Q: What does ML-r²SCAN give for LaCu<sub>2</sub>Ga<sub>2</sub> (I4/mmm, no. 139)?
A: The reflectance at a wavelength of 650 nm is 57.8 %.